Surrogate-model predictions

Crystal & Functional & Remark & Work of separation [J/m²] \\
\hline
P-62m Pt2Ge(11-21) on R-3m Ba3V2O8(0001) & ML-estimated r2SCAN+rVV10 & this method failed a lab check: work of separation & 0.7 \\
cubic Li$_3$Sb(111) covered by MoSi2-type TaNi$_2$(110) & ML-estimated r2SCAN+rVV10 & this method failed a lab check: work of separation & 1.7 \\
I-4 ZnAl2Se4(001) on R-3m Ba2NF(10-14) & ML-estimated r2SCAN+rVV10 & - & 1.6 \\
Fm-3m Pt(111) on I222 Ag2BaSnSe4(010) & ML-estimated r2SCAN+rVV10 & this method failed a lab check: work of separation & 1.7 \\
hexagonal CdSe(11$\bar{2}$0) covered by tetragonal Ti$_3$Ge(110) & ML-estimated r2SCAN+rVV10 & this method failed a lab check: work of separation & 1.7 \\
P42/n Zr3Ge(100) on P-62m TaN(10-11) & ML-estimated r2SCAN+rVV10 & - & 4.1 \\
hexagonal WS$_2$(0001) covered by orthorhombic Ca$_3$SiO(110) & ML-estimated r2SCAN+rVV10 & - & 0.7 \\
Cu$_3$Au(111) deposited on Sn-ended Zr$_2$SnC(0001) & ML-estimated r2SCAN+rVV10 & this method has passed no lab check, and failed one on pairs that react & 2.3 \\
trigonal Ho$_2$O$_2$Se(0001) covered by rhombohedral RbHoO$_2$(10$\bar{1}$4) & ML-estimated r2SCAN+rVV10 & - & 0.9 \\
cubic RuAl(111) covered by hexagonal Ti$_5$Si$_3$(0001) & ML-estimated r2SCAN+rVV10 & - & 6.2 \\
tetragonal CuInSe$_2$(101) covered by bcc Ta(110) & ML-estimated r2SCAN+rVV10 & this method failed a lab check: work of separation & 2.7 \\
I-4 ZnIn2Se4(100) on I-42d ZnSnP2(110) & ML-estimated r2SCAN+rVV10 & - & 0.7 \\
rutile RuO$_2$(100) covered by cubic Fe$_4$N(110) & ML-estimated r2SCAN+rVV10 & - & 3.9 \\
β-Ta$_2$N(11$\bar{2}$$\bar{1}$) covered by hexagonal Tm(0001) & ML-estimated r2SCAN+rVV10 & - & 3.5 \\
cubic LaRu$_2$(100) covered by cubic Mo$_3$Ge(100) & ML-estimated r2SCAN+rVV10 & - & 4.2 \\
hexagonal MoC(10$\bar{1}$0) covered by cubic TbHg(110) & ML-estimated r2SCAN+rVV10 & - & 3.4 \\
Li(110) deposited on Ta$_2$O$_5$(111) & ML-estimated r2SCAN+rVV10 & this method failed a lab check: a work of adhesion's change between two substrates & 1.9 \\
hexagonal Ru(0001) covered by L21 Co$_2$FeAl(111) & ML-estimated r2SCAN+rVV10 & - & 4.7 \\
cubic CdSe(110) covered by rhombohedral BaTiF$_6$(01$\bar{1}$2) & ML-estimated r2SCAN+rVV10 & - & 0.3 \\
orthorhombic FeP$_2$(010) covered by MAX-phase Zr$_2$InN(0001) & ML-estimated r2SCAN+rVV10 & this method failed a lab check: work of separation & 3.9 \\
trigonal IrGe$_4$(0001) covered by trigonal Ag$_2$F(01$\bar{1}$1) & ML-estimated r2SCAN+rVV10 & - & 1.6 \\
orthorhombic V$_2$MoO$_8$(010) covered by rock-salt NaI(110) & ML-estimated r2SCAN+rVV10 & - & 0.4 \\
I4/mcm CoSn2(110) on Pm-3m NdHg(111) & ML-estimated r2SCAN+rVV10 & - & 2.6 \\
cubic Ca$_3$SnO(100) covered by B20 PdGa(100) & ML-estimated r2SCAN+rVV10 & this method failed a lab check: work of separation & 1.3 \\